Estimated by a model fitted to DFT

* film of orthorhombic YGe3(010) on orthorhombic CrB(010): surrogate r2SCAN+rVV10 work of separation 4.11 J m⁻²
* film of orthorhombic VB(010) on cubic InP(100): surrogate r2SCAN+rVV10 (remark: this method failed a lab check: work of separation) work of separation 3.63 J m⁻²
* film of cubic SnTe(111) on cubic CuBr(111)A: surrogate r2SCAN+rVV10 work of separation 0.39 J m⁻²
* Zr(0001) on Ti-terminated Ti2SnC(0001) (211 MAX structure): surrogate r2SCAN+rVV10 (remark: this method has passed no lab check, and failed one on pairs that react) work of separation 3.92 J m⁻²
* film of hexagonal WC(11-20) on orthorhombic Pd2B(010): surrogate r2SCAN+rVV10 work of separation 3.08 J m⁻²
* Fm-3m Pd(100) on P-4m2 InGaSb2(100) [zincblende (110)]: surrogate r2SCAN+rVV10 (remark: this method failed a lab check: work of separation) work of separation 2.93 J m⁻²
* film of orthorhombic CaB2O4(001) on orthorhombic InS(010): surrogate r2SCAN+rVV10 work of separation 0.54 J m⁻²
* film of rhombohedral Y2C(10-14) on rhombohedral LaAlO3(11-20): surrogate r2SCAN+rVV10 (remark: this method failed a lab check: work of separation) work of separation 1.68 J m⁻²
* film of hexagonal Pt2Ge(10-10) on cubic CsCl(110): surrogate r2SCAN+rVV10 (remark: this method failed a lab check: work of separation) work of separation 0.51 J m⁻²
* film of cubic Cs2PtCl6(100) on tetragonal AgInSe2(110): surrogate r2SCAN+rVV10 work of separation 0.17 J m⁻²
* film of C15 PrMg2(100) on cubic BaS(100): surrogate r2SCAN+rVV10 (remark: this method failed a lab check: work of separation) work of separation 0.91 J m⁻²
* Pnma CuSbS2(001) on Pnma MoO3(100): surrogate r2SCAN+rVV10 work of separation 0.4 J m⁻²